Estimated by a model fitted to DFT

- monoclinic ZrO2, complex of Mn replacing a Zr atom and S at an O site: surrogate HSE06 (remark: shallow levels aren't counted) thermodynamic charge transition level (+1/-1) from the valence band 2.34 eV
- monoclinic HfO2, tantalum on the hafnium site paired with titanium replacing a hafnium atom: surrogate HSE06 (remark: shallow levels aren't counted) ε(-1/-2) above the valence band maximum 5.28 eV
- InGaZnO4 (P2/m), Si_O-Ta_Ga complex, an ordered alloy: ML-predicted HSE06 (remark: shallow levels aren't counted) ε(+4/+2) referenced to the valence band edge 1.17 eV
- SiC (P63mc), Re_Si–V_Si pair [-1], 4H: ML-predicted r2SCAN migration barrier 4.03 eV
- zinc-blende GaSb (F-43m), complex of one C atom in place of a host Sb atom and one W atom in place of a host Ga atom at nearest-neighbour separation: ML-predicted HSE06 binding energy for E_F pinned at the valence band's top 0.4 eV
- β-Si3N4, Fe on Si's site next to interstitial O: surrogate HSE06 (remark: shallow levels aren't counted) distance of the -1/-2 level below the conduction band 2.95 eV
- 2H-AlN, arsenic atom occupying a nitrogen site next to a N_i interstitial: estimated HSE06 fixed-charge binding energy for As_N(0) + N_i(-1) → As_N–N_i(-1) 0.32 eV
- silicon, Be substituting for Si next to an extra, interstitial Na atom: surrogate HSE06 binding energy (positive if they attract) (Be_Si(-2) + Na_i(+1) → Be_Si–Na_i(-1)) 0.95 eV
- α-quartz SiO2, N_O-Se_O pair: surrogate HSE06 binding energy with pair and constituents neutral 0.36 eV
- wurtzite ZnO, carbon interstitial beside a Mg_Zn substitution: ML-predicted HSE06 (remark: shallow levels aren't counted) thermodynamic +2/+1 level above the valence band 1.07 eV
- α-GaN, complex of silicon substituting for nitrogen and a gallium vacancy: surrogate HSE06 reaction energy gain for Si_N(+1) + v_Ga(+1) → Si_N–v_Ga(+2) 6.1 eV
- α-Al2O3, Ba at a site normally held by Al adjacent to Fe occupying one Al site: surrogate HSE06 fixed-charge binding energy for Ba_Al(+1) + Fe_Al(+2) → Ba_Al–Fe_Al(+3) 0 eV
- hexagonal La2O3, nearest-neighbour pair of La occupying one O site and Cd on the La sublattice: ML-estimated HSE06 association energy for Cd_La(-1) + La_O(-1) → Cd_La–La_O(-2) 1.43 eV
- bixbyite In2O3, Ca atom occupying an In site next to Zr substituting for In: ML-HSE06 binding energy evaluated at the conduction band's bottom 0.54 eV
- anatase (TiO2), Si atom occupying a Ti site paired with a C interstitial: surrogate HSE06 (remark: shallow levels aren't counted) location of ε(+2/+1) above the valence band edge 3.52 eV
- BN (F-43m), complex of a Ba_B substitution and P substituting for N: estimated HSE06 pair binding energy for a Fermi level at the conduction band's bottom -0.34 eV
- zinc-blende ZnSe, As_Se substitutional defect as a nearest neighbour of interstitial Mn: surrogate HSE06 reaction energy gain for As_Se(-1) + Mn_i(+1) → As_Se–Mn_i(0) 0.88 eV
- rhombohedral LaAlO3, complex of the F_O substitutional defect and the Nb-on-La substitution at nearest-neighbour separation: estimated HSE06 binding energy of the pair in charge state -1 0.34 eV